Surrogate-model predictions

* wurtzite GaN (P63mc), Re on Ga's site next to interstitial Ga: ML-DFT-HSE06 Eb ((Re_Ga-Gaᵢ)× from Re_Ga′ + Gaᵢ•, energy released on pairing) 2.42 eV
* diamond cubic Si (Fd-3m), S on Si's site next to interstitial Li: surrogate DFT-HSE06 Eb ((S_Si-Liᵢ)× from S_Si× + Liᵢ• + e⁻, energy released on pairing) 0.78 eV
* cubic O₃Y₂, pair made of an oxygen vacancy and nickel in an interstitial position: ML-DFT-HSE06 (remark: shallow levels aren't counted) (3+/2+) defect level above the top of the valence band 2.18 eV
* alpha-Al₂O₃, pair made of a tellurium dopant on an oxygen site and a zirconium dopant on an aluminum site: estimated DFT-HSE06 (remark: shallow levels aren't counted) (2+/1+) defect level above the top of the valence band 1.71 eV